Surrogate-model predictions

| formula | method | remark | work of separation [J/m2] |
|---|---|---|---|
| L12 TmIn3(110) with a tetragonal dihafnium silicide (001) overlayer | ML-estimated r2SCAN+rVV10 | - | 2.9 |
| silica(001) (P41212) with a rock-salt niobium nitride (100) overlayer | ML-estimated r2SCAN+rVV10 | this method failed a lab check: work of separation | 1.8 |
| orthorhombic perovskite yttrium scandate (001) with an orthorhombic perovskite neodymium scandate (100) overlayer | ML-estimated r2SCAN+rVV10 | - | 3 |
| orthorhombic BaPd(010) with a hexagonal Hf5Ge3(10-10) overlayer | ML-estimated r2SCAN+rVV10 | - | 1.9 |
| trigonal CaMg2As2(0001) with a rhombohedral HgIn(01-12) overlayer | ML-estimated r2SCAN+rVV10 | this method failed a lab check: work of separation | 0.8 |
| cubic lead selenide (100) with a fcc copper(111) overlayer | ML-estimated r2SCAN+rVV10 | this method failed a lab check: work of separation | 1.3 |
| trigonal CaO2H2(0001) with a tetragonal yttrium phosphate (100) overlayer | ML-estimated r2SCAN+rVV10 | - | 0.6 |
| rhenium(0001)/B-terminated CuAl2-structured ditantalum boride (001) | ML-estimated r2SCAN+rVV10 | this method has passed no lab check, and failed one on pairs that react | 5.6 |
| monoclinic magnesium metagermanate (110) with a CrB-type nickel monoboride (010) overlayer | ML-estimated r2SCAN+rVV10 | this method failed a lab check: work of separation | 0.7 |
| orthorhombic LaOS(110) with a tetragonal barium orthoplumbate (112) overlayer | ML-estimated r2SCAN+rVV10 | - | 1.8 |
| Cmcm TiSi2(010) on Pm-3n Mo3Si(110) | ML-estimated r2SCAN+rVV10 | - | 4.7 |
| orthorhombic dinickel silicide (100) with a body-centered cubic lithium(110) overlayer | ML-estimated r2SCAN+rVV10 | - | 2.3 |
| I4/mcm Hf2Si(101) on Fm-3m LaMg3(100) | ML-estimated r2SCAN+rVV10 | - | 2.4 |
| Pm-3m YZn(111) on Pm-3m Ti3InN(111) | ML-estimated r2SCAN+rVV10 | - | 2.7 |
| cubic cadmium telluride (111)B with a rhombohedral sodium bismuthate (0001) overlayer | ML-estimated r2SCAN+rVV10 | - | 0.6 |
| stannite-type Cu2CdGeTe4(001) with a B1 lithium fluoride (100) overlayer | ML-estimated r2SCAN+rVV10 | - | 0.2 |
| hexagonal hafnium(10-10) with a cubic HfRu(110) overlayer | ML-estimated r2SCAN+rVV10 | - | 3.9 |
| Al3Sc(111)/rutile-structured osmium dioxide (110) | ML-estimated r2SCAN+rVV10 | this method has passed no lab check, and failed one on pairs that react | 3.5 |
| R-3 Y6WO12(01-12) on R-3m AgScO2(01-12) | ML-estimated r2SCAN+rVV10 | - | 1.4 |
| tetragonal hafnium dihydride (101) with an orthorhombic tungsten ditelluride (001) overlayer | ML-estimated r2SCAN+rVV10 | - | 0.8 |
| cubic zirconium carbide (100) with a tetragonal tantalum phosphide (103) overlayer | ML-estimated r2SCAN+rVV10 | - | 1.9 |
| P6422 TaSi2(10-10) on Fm-3m CaTe(100) | ML-estimated r2SCAN+rVV10 | this method failed a lab check: work of separation | 1 |
| Sr(001) on GeO2(0001) (quartz structure) | ML-estimated r2SCAN+rVV10 | this method failed a lab check: a work of adhesion's change between two substrates | 2.3 |
| bismuth(0001)/zirconia(100) (polar orthorhombic hafnia type) | ML-estimated r2SCAN+rVV10 | this method failed a lab check: a work of adhesion's change between two substrates | 0.4 |